amorphous B81H19 at 2.207 g/cm³; ML-r2SCAN (remark: a learned potential made the glass); low-frequency dielectric constant: 13.9
Mg0.53B0.47O0.724N0.341 glass; ML-r2SCAN (remark: a learned potential made the glass); low-frequency dielectric constant: 8.1
(ZrO2)0.48(La2O3)0.143(SiO2)0.263(TiO2)0.114 glass; ML-r2SCAN (remark: a learned potential made the glass); low-frequency dielectric constant: 18.5
(B2O3)0.37(SiO2)0.551(Y2O3)0.08 glass; ML-r2SCAN (remark: a learned potential made the glass); low-frequency dielectric constant: 5.00
Nb60C40 glass (at.%, 2.631 g/cm3); ML-r2SCAN (remark: a learned potential made the glass); low-frequency dielectric constant: 16.5
(TiO2)0.662(Al2O3)0.274(ZrO2)0.064 glass; ML-r2SCAN (remark: a learned potential made the glass); low-frequency dielectric constant: 18.9
(SiO2)0.791(B2O3)0.102(GeO2)0.079(Al2O3)0.028 glass; ML-r2SCAN (remark: a learned potential made the glass); low-frequency dielectric constant: 3.90
amorphous Hf40La38Al22 oxide; ML-r2SCAN (remark: a learned potential made the glass); low-frequency dielectric constant: 19.4
Hf0.48Lu0.41Si0.11O0.718N0.718 glass; ML-r2SCAN (remark: a learned potential made the glass); low-frequency dielectric constant: 19.9
amorphous Hf37La37Sr26 oxynitride with 6% N; ML-r2SCAN (remark: a learned potential made the glass); low-frequency dielectric constant: 19.7
Ge53Te23Se24 glass; ML-r2SCAN (remark: a learned potential made the glass); low-frequency dielectric constant: 26.2
Sn9Ge26Se65 glass; ML-r2SCAN (remark: a learned potential made the glass); low-frequency dielectric constant: 10.8